Estimates for ideal, clean interfaces

BaF2(110) [Fm-3m] covered by Bi2Sn2O7(110) [Fd-3m]; ML-predicted r²SCAN+rVV10; ideal work of separation (W_sep): 0.6 J/m^2